Neural-network predictions:

[ML-r²SCAN] Ta2B(332) surface (I4/mcm): workfunction = 4.47 eV
[ML-r²SCAN] Y4Se3S2(001) surface (C2/m): workfunction = 3.57 eV